Task: estimate the ML-r2SCAN result for SrGa9ZrO15(BO3) in P6_3/m.
Answer: shear modulus G 86 GPa

Task: estimate the ML-HSE06 + spin-orbit coupling result for the HgxCd1−xS (x = 0.375)/ZnS0.25Se0.0625Te0.6875 interface on GaSb(001) (remark: this method failed a lab check).
Answer: conduction-band offset (second layer minus the first layer) 1.21 eV

Q: What does ML-r2SCAN give for Zr3InSbSe2 in R-3m?
A: The estimated bandgap energy is 0.00 eV.

Q: What does an ML model of a dielectric-dependent hybrid + spin-orbit coupling give for the β-AlGaO3/β-Ga2O3 interface on β-Al1.25Ga0.75O3(010) (remark: this method failed a lab check)?
A: The conduction-band offset (second layer minus the first layer) is -1.18 eV.

Q: What does ML-r2SCAN give for Pr2O2S in P3m1?
A: The electronic dielectric constant is 4.92.

Task: estimate the ML-r2SCAN result for the NbN–ZnSe (001) interface.
Answer: specific interfacial energy 0.15 J m⁻²

Q: What does ML-r²SCAN+rVV10 give for C3H10BF4N in P2_1/m?
A: The estimated bandgap energy is 7.71 eV.

Task: estimate the ML-r2SCAN result for non-crystalline Ni0.73Ti0.22Sr0.05 (remark: a learned potential made the glass).
Answer: energy of formation from the elements -0.19 eV per atom